Rough figures, taken from calculations and perturbed at random

Q: What does approximate HSE06 give for Si on Hf's site next to Si on Hf's site in HfO2 [Pca21]?
A: The association energy for Si_Hf(0) + Si_Hf(0) → Si_Hf–Si_Hf(0) is 0.83 eV.

Task: estimate the approximate HSE06 result for O on the N site paired with Si in place of one B atom in bulk hexagonal BN.
Answer: binding energy of the pair in charge state +1 0.86 eV

Task: estimate the approximate HSE06 result for the C_N substitutional defect directly beside As at a site normally held by N in α-GaN.
Answer: E_B (neutral) 0.53 eV

Q: What does approximate HSE06 give for a nearest-neighbor pair of a N atom occupying an O site and Cu substituting for Zn in wurtzite ZnO [P63mc] (remark: the host may rearrange around N_O(+3))?
A: The association energy for Cu_Zn(0) + N_O(+3) → Cu_Zn–N_O(+3) is 1.14 eV.

Task: estimate the approximate HSE06 result for the Al_Zr-Si_Zr pair in baddeleyite (ZrO2).
Answer: binding energy for Al_Zr(-1) + Si_Zr(0) → Al_Zr–Si_Zr(-1) 1.03 eV

Q: What does approximate HSE06 give for N occupying one C site with the Ti_Si substitutional defect as its nearest neighbour in 4H-SiC [P63mc]?
A: The binding energy (positive if they attract) (between neutral defects) is 1.63 eV.